Rough figures, taken from calculations and perturbed at random.

For the energy relative to the main interface site (in place of Ge, in the interior of Ge) of aluminum replacing germanium or silicon at the interface between the Ge layer and the Si0.25Ge0.75(001) substrate (1.59×10¹⁴/cm²) (remark: the alloy is an ordered stand-in), approximate r²SCAN yields about 0.0 eV.
This section concerns a substitutional Tl impurity (Ge or Si site) at the Ge-on-Si(001) interface (1.69×10¹⁴/cm²), whose energy relative to the main interface site (in place of Ge, in the second atomic layer of Ge) in approximate HSE is -0.01 eV.
What does approximate r²SCAN give for the energy relative to the main interface site (as an interstitial, in the interior of Ge) of the Na interstitial at the interface between Ge and the Si(111) substrate (1.95×10¹⁴/cm²)? about 0.07 eV.
In this work, the energy relative to the main interface site (in place of In, in the interior of In0.5Ga0.5P) for an interfacial Fe impurity occupying the Al, Ga or In site in the In0.5Al0.5P-on-In0.5Ga0.5P(001) heterostructure (1.55×10¹⁴/cm²) at the approximate r²SCAN level is about 0.1 eV.
Using approximate r²SCAN, we find that the energy relative to the main interface site (as an interstitial, in the interior of Si) for the Si0.5Ge0.5/Si(110) heterojunction with S on an interfacial Ge or Si site (1.19×10¹⁴/cm²) (remark: the alloy is an ordered stand-in) is 0.17 eV.
The approximate r²SCAN result for the energy relative to the main interface site (in place of Si, in the first atomic layer of Si) of a substitutional Pb impurity (Ge or Si site) at the Ge-on-Si(110) interface (1.59×10¹⁴/cm²) is 0.0 eV.
The approximate HSE number for the energy relative to the main interface site (in place of As, in the interior of AlAs) of C in place of As at the interface of AlAs on GaAs(001) (1.56×10¹⁴ per cm²) is about 0.17 eV.
For the energy relative to the main interface site (in place of P, in the second atomic layer of In0.5Ga0.5P) of sulfur sitting on arsenic or phosphorus sites where the In0.5Ga0.5P layer meets the underlying GaAs(001) (1.56×10¹⁴/cm²), approximate r²SCAN yields 0.0 eV.
Evaluating the energy relative to the main interface site (in place of Ga, in the fourth atomic layer of In0.5Ga0.5As) for an interfacial Mg impurity occupying the Al, Ga or In site in the In0.5Al0.5As-on-In0.5Ga0.5As(001) heterostructure (1.44×10¹⁴/cm²) with approximate HSE gives about 0.00 eV.
[approximate r²SCAN] The energy relative to the main interface site (in place of In, in the interior of In0.5Ga0.5As) for an interfacial Sn impurity occupying the Al, Ga or In site in the In0.5Al0.5As-on-In0.5Ga0.5As(001) heterostructure (1.44×10¹⁴/cm²) is about 0.05 eV.
Within the approximate r²SCAN approximation, the energy relative to the main interface site (in place of Ga, in the eighth atomic layer of GaAs) for zinc sitting on aluminum or gallium sites where the AlAs layer meets the underlying GaAs(001) (1.56×10¹⁴/cm²) takes the value -0.08 eV.
The short answer is that the approximate HSE energy relative to the main interface site (in place of Si, in the third atomic layer of Si) for the Si0.5Ge0.5/Si(110) heterojunction with Sb on an interfacial Ge or Si site (1.19×10¹⁴/cm²) (remark: the alloy is an ordered stand-in) is about 0.00 eV.
For an interfacial Si impurity occupying the Al, Ga or In site in the In0.5Al0.5As-on-In0.5Ga0.5As(001) heterostructure (1.44×10¹⁴/cm²), the approximate r²SCAN energy relative to the main interface site (in place of In, in the eighth atomic layer of In0.5Ga0.5As) is about 0.0 eV.
For reference, the approximate HSE energy relative to the main interface site (in place of Si, in the third atomic layer of Si) for a substitutional Sn impurity (Ge or Si site) at the Ge-on-Si(110) interface (1.59×10¹⁴/cm²) is about -0.01 eV.
In the approximate HSE description of Na as an interstitial at the interface of Si0.5Ge0.5 on Si(001) (1.69×10¹⁴ per cm²) (remark: the alloy is an ordered stand-in), the energy relative to the main interface site (as an interstitial, in the interior of Si) is 0.22 eV.
Evaluating the energy relative to the main interface site (in place of Ga, in the interior of Al0.25Ga0.75As) for indium sitting on aluminum or gallium sites where the Al0.25Ga0.75As layer meets the underlying GaAs(001) (1.56×10¹⁴/cm²) with approximate HSE gives -0.08 eV.
We consider Te replacing N at the interface between Al0.25Ga0.75N and the GaN(0001) substrate (2.85×10¹⁴/cm²), for which the approximate HSE energy relative to the main interface site (in place of N, in the interior of GaN) is 0.05 eV.
In this work, the energy relative to the main interface site (in place of Ga, in the second atomic layer of In0.5Ga0.5As) for an interfacial Sn impurity occupying the Al, Ga or In site in the In0.5Al0.5As-on-In0.5Ga0.5As(001) heterostructure (1.44×10¹⁴/cm²) at the approximate r²SCAN level is 0.05 eV.
